Approximate values from a learned model (not calculations).

* HgIn4As4Se (space group R3m, no. 160), point defect O_As, in the growth that favours it most: ML-r2SCAN+rVV10 with HSE06 band edges (remark: further charges may be stable) formation energy at the VBM for charge state 0 1.41 eV
* AgAuF4 (space group I4/mcm, no. 140), point defect F_i, in the growth that favours it most: ML-r2SCAN with HSE06 band edges (remark: further charges may be stable) formation energy at the VBM for charge state 0 0.94 eV
* Ra5SeS4 (space group C2/m, no. 12), point defect S_i, in the growth that favours it most: ML-r2SCAN with HSE06 band edges (remark: further charges may be stable) formation energy at the VBM for charge state 0 1.29 eV
* GeSi7 (space group P-43m, no. 215), point defect In_Ge, in the growth that favours it most: ML-r2SCAN with HSE06 band edges (remark: further charges may be stable) formation energy at the VBM for charge state 0 1.76 eV
* Fe2O3 (space group R-3c, no. 167), point defect Li_i, in the growth that favours it most: ML-r2SCAN with HSE06 band edges (remark: further charges may be stable) formation energy at the VBM for charge state 0 1.89 eV
* Mg2SnGeAs4 (space group I-4), Ge on Sn's site, in the growth that favours it most: ML-r2SCAN with HSE06 band edges (remark: further charges may be stable) formation energy at the VBM for charge state 0 0.07 eV
* Cd4TeSe3 (space group R3m, no. 160), point defect Co_Cd, in the growth that favours it most: ML-r2SCAN+rVV10 with HSE06 band edges (remark: further charges may be stable) formation energy at the VBM for charge state 0 0.31 eV
* CaAuSb (space group P63/mmc, no. 194), point defect Nb_Au, in the growth that favours it most: ML-r2SCAN with HSE06 band edges (remark: further charges may be stable) formation energy at the VBM for charge state 0 2.74 eV
* Cs4CuGaTe4 (space group P-1, no. 2), point defect Te_i, in the growth that favours it most: ML-r2SCAN with HSE06 band edges (remark: further charges may be stable) formation energy at the VBM for charge state 0 0.79 eV
* AlAs (space group F-43m, no. 216), point defect Zn_Al, in the growth that favours it most: ML-r2SCAN with HSE06 band edges (remark: further charges may be stable) formation energy at the VBM for charge state 0 1.02 eV
* Tl2ZnSiTe2Se2 (space group Fmm2, no. 42), point defect N_Se, in the growth that favours it most: ML-r2SCAN+rVV10 with HSE06 band edges (remark: further charges may be stable) formation energy at the VBM for charge state 0 3.00 eV
* WSe2 (space group P63/mmc, no. 194), point defect Cl_Se, in the growth that favours it most: ML-r2SCAN+rVV10 with HSE06 band edges (remark: further charges may be stable) formation energy at the VBM for charge state 0 1.63 eV
* Ca3P4 (space group Fdd2, no. 43), point defect O_P, in the growth that favours it most: ML-r2SCAN+rVV10 with HSE06 band edges (remark: further charges may be stable) formation energy at the VBM for charge state 0 1.96 eV
* Mg8B5N10I (space group Imma), C on N's site, in the growth that favours it most: ML-r2SCAN with HSE06 band edges (remark: further charges may be stable) formation energy at the VBM for charge state 0 2.08 eV
* Cu2HgSiSe3S (space group Cm, no. 8), vanadium replacing Si, in the growth that favours it most: ML-r2SCAN with HSE06 band edges (remark: further charges may be stable) formation energy at the VBM for charge state 0 1.14 eV
* CuHg2InS4 (space group Pmn21), Li on Hg's site, in the growth that favours it most: ML-r2SCAN with HSE06 band edges (remark: further charges may be stable) formation energy at the VBM for charge state 0 0.72 eV